A fitted model's guesses for possibly hypothetical materials (not first-principles results)

When AlFe3Hg6Cl3O9 (P-1) (temperature: 300 K) is calculated with ML-r2SCAN, the lattice thermal conductivity κ_pure of isotopically pure material is 1.5 W/mK.
We ran ML-r²SCAN+rVV10 on PbGeTe2 (R3m) and found that its r2SCAN-BTE orientationally averaged lattice thermal conductivity at 300 K in the isotopically pure limit is 1.1 W/mK.
We ran ML-r²SCAN+rVV10 on Sr40SiGe7Sb16 (P-31c) (temperature: 300 K) and found that its lattice thermal conductivity κ_pure of isotopically pure material is 0.9 W/mK.
We ran ML-r2SCAN on Rb2K2ZrPo4 (I4_1/acd) (temperature: 300) and found that its r2SCAN-BTE orientationally averaged lattice thermal conductivity at 300 K in the isotopically pure limit is 0.28 W/mK.